Estimates, from a fitted model

Columns: ML-estimated Debye temperature [kelvin]; ML-estimated formation enthalpy [eV/atom]; ML-estimated shear modulus [GPa]
Ta0.21Hf0.79 | 157 -0.04 35.4
RhB2 | 593 -0.26 119
TbAl8Cu4 | 465 -0.31 66
CeZrTi | 191 -0.05 20.5
Zr2Cu0.33Fe0.67 | 246 -0.18 27.6
YCrP | 411 -1.07 67
Bi1.91Pb0.09Pd | 152 -0.22 19.4
YHoO3 [Pna21] | 448 -3.93 74